3C-SiC(110)/ZrGa$_{2}$ interface | ML-r²SCAN with HSE06 band edges (remark: this method failed a lab check) | Schottky barrier to the conduction band: 0.6 eV
(11$\bar{2}$0) MgInAsTe surface (R3m) | ML-r2SCAN | surface energy: 0.5 J m-2
amorphous Ga71Mo13Te12In4 oxide | ML-r2SCAN (remark: a learned potential made the glass) | static dielectric constant ε$_{0}$: 12
ZnSc$_{2}$S$_{4}$ thiospinel | ML-r²SCAN+rVV10 | electron effective mass m*: 0.3 m_e
ZnY$_{2}$S$_{4}$ (Fd$\bar{3}$m), interstitial S ($\mathrm{S_{i}}$) | ML-r²SCAN with HSE06 band edges (remark: further charges may be stable) | trap level E$_{t}$ − E$_{v}$ (1+/0): 0.5 eV
amorphous Mg0.76Ta0.24O1.36 | ML-r²SCAN with HSE06's shift (remark: a learned potential made the glass; this method failed a lab check) | estimated Tauc optical gap: 5.0 eV
V8GaNi2O20 (Cm), (111) surface, from the bulk band edges | ML-r2SCAN | E$_{vac}$ − E$_{VBM}$: 5.6 eV
TiTa$_{3}$Pt$_{8}$ (P3m1) | ML-r2SCAN | bulk modulus: 264 GPa
a-ZrO$_{2}$–Nb$_{3}$Pb interface | ML-r2SCAN (remark: a learned potential made the glass; this method failed a lab check) | Φ$_{m}$,eff: 4.1 eV
(102) Ti$_{16}$O$_{31}$ surface (Amm2) | ML-r²SCAN+U | E$_{vac}$ − E$_{VBM}$: 5.3 eV
Sn7Se8 (P-3m1) | ML-r²SCAN+D4 | estimated band gap: 0.0 eV
InAs/In0.4375Ga0.5625As0.5Sb0.5 on GaAs0.375Sb0.625(001) | ML-HSE06 + SOC (remark: this method failed a lab check) | valence band offset (InAs relative to In$_{0.4375}$Ga$_{0.5625}$As$_{0.5}$Sb$_{0.5}$): -0.4 eV
Zr13Ti2InN5 (C2) | ML-r2SCAN | ħω_p: 2.0 eV
Ag2ZnSnTe2S2 (C2), neutral Ag vacancy, Ag-rich | ML-r²SCAN+rVV10 | defect formation energy: 0.5 eV
Ta$_{2}$SnS$_{4}$O$_{2}$ (C2/c), tantalum–tin anti-site defect pair, charge: 0 | ML-r2SCAN | formation energy of a pair of neighbouring anti-site defects: 3.7 eV
Ti (P63/mmc), dilute V solute | ML-r2SCAN | ΔH$_{sol}$ (elemental solute reference): 0.5 eV
amorphous 63.4HfO$_{2}$·27.3SiO$_{2}$·9.3La$_{2}$O$_{3}$ | ML-r²SCAN+rVV10 (remark: a learned potential made the glass) | dens.: 7.1 g/cm³
Rh2Sn on N-terminated diamond(110) | ML-r²SCAN with HSE06 band edges (remark: this method failed a lab check) | Schottky barrier to the conduction band: 2.6 eV
K$_{6}$LiCa$_{2}$IBr$_{10}$ (P2$_{1}$/c) | ML-r2SCAN | bulk modulus: 17 GPa
Yb3Si5 on AlGaN2(10-10) | ML-r²SCAN with HSE06 band edges (remark: this method failed a lab check) | Schottky barrier to the conduction band: 1.7 eV
amorphous In52Sn32Ga16 oxide | ML-r²SCAN+rVV10 (remark: a learned potential made the glass) | energy of formation ΔE$_{f}$: -1.8 eV atom⁻¹
Hf$_{6}$Ni$_{7}$Mo$_{16}$ (Fm$\bar{3}$m) | ML-r2SCAN | modulus of rigidity (G): 88 GPa
RbHgGaF6 (P4/mmm) | ML-HSE06 | estimated band gap: 4.5 eV
Pb(111)/1L α-In$_{2}$Se$_{3}$ (octahedral In down) junction | ML-r²SCAN+rVV10 | ideal work of separation (unrelaxed): 0.5 J m-2
PtHfO$_{4}$ (P$\bar{3}$m1) | ML-r²SCAN+rVV10 | bulk modulus: 117 GPa
(010) Au$_{2}$P surface (Cmc2$_{1}$) | ML-r2SCAN | surface energy: 0.6 J m-2
amorphous Si$_{0.78}$Ca$_{0.22}$O$_{1.295}$N$_{0.324}$ | ML-r²SCAN+rVV10 (remark: a learned potential made the glass) | Young's modulus: 90 GPa
CdTaLaCaO6 (P-1, triclinic) | ML-r2SCAN (remark: without LO-TO splitting) | maximum zone-center phonon frequency (no LO-TO splitting): 761 cm-1
Ca2MgO3 (P21/m) | ML-r2SCAN | modulus of rigidity (G): 82 GPa
H27C12S2N15O9 (P21/m) | ML-r²SCAN+rVV10 | ΔE$_{f}$: -0.4 eV atom⁻¹
GeF$_{2}$(100) (P2$_{1}$2$_{1}$2$_{1}$)/Ag(100) (Fm$\bar{3}$m) stack | ML-r²SCAN+rVV10 (remark: this method failed a lab check) | work of separation: 0.6 J m-2
amorphous Si$_{0.84}$La$_{0.11}$B$_{0.05}$O$_{1.42}$N$_{0.333}$ | ML-r²SCAN+rVV10 (remark: a learned potential made the glass) | energy of formation ΔE$_{f}$: -2.6 eV atom⁻¹